| compound | space group | method | ΔE_H (RPBE) [eV] |
|---|---|---|---|
| Y3Mn2Ge7(021) surface | Pm | ML-RPBE | -0.13 |